Predictions of a model fitted to DFT for known or invented materials:

ML-r2SCAN+rVV10 run on C8H6AgF6N4As in Fdd2 finished: electron mass (along c) = 5.4 m_e